Approximate values from a learned model for possibly hypothetical materials (not simulated directly)

Task: estimate the ML-r2SCAN+rVV10 result for bilayer GaP2 (remark: this method failed a lab check).
Answer: work of adhesion (Wad) 0.357 J/m^2

Task: estimate the ML-r2SCAN+rVV10 result for bilayer TiVSe4 (remark: this method failed a lab check).
Answer: work of adhesion (Wad) 0.349 J/m^2

Q: What does ML-r2SCAN+rVV10 give for bilayer TaPt2Se3 (remark: this method failed a lab check)?
A: The work of adhesion (Wad) is 0.381 J/m^2.

Task: estimate the ML-r2SCAN+rVV10 result for bilayer VOBr2 (remark: this method failed a lab check).
Answer: work of adhesion (Wad) 0.235 J/m^2